ML estimates for possibly hypothetical materials (not first-principles results):

Within ML-r2SCAN meta-GGA, Ca3GaAlCo2 (space group Imm2, no. 44) is found to have a G-modulus of 25 GPa.
CoRh2O4 (space group R3, no. 146) was studied in ML-r2SCAN+U, where its G-modulus equals 71 GPa.
Within ML-r2SCAN meta-GGA, Si2Ge (space group P1, no. 1) is found to have a G-modulus of 63 GPa.
Within ML-r2SCAN meta-GGA, PtAu2Be3 (space group P-3m1, no. 164) is found to have a G-modulus of 41 GPa.
Within ML-r2SCAN meta-GGA, LuSb3S6 (space group R3) is found to have a G-modulus of 13 GPa.
Al3TaO7 (space group P-1) was studied in ML-r2SCAN meta-GGA, where its G-modulus equals 114 GPa.
Ni3Al2Te2 (space group R-3m, no. 166) was studied in ML-r2SCAN meta-GGA, where its G-modulus equals 24 GPa.
Within ML-r2SCAN+U, CuAlO(AsO4) (space group Pnma, no. 62) is found to have a G-modulus of 50 GPa.
K2NaAlSb2 (space group Cmce, no. 64) was studied in ML-r2SCAN meta-GGA, where its G-modulus equals 13 GPa.
Within ML-r2SCAN meta-GGA, Tl8Zn7CuN8O8 (space group P21) is found to have a G-modulus of 29 GPa.
Within ML-r2SCAN meta-GGA, MgCoTcS4 (space group P4/mnc, no. 128) is found to have a G-modulus of 26 GPa.
Y4InTeSe2 (space group P2/m, no. 10) was studied in ML-r2SCAN+rVV10, where its G-modulus equals 38 GPa.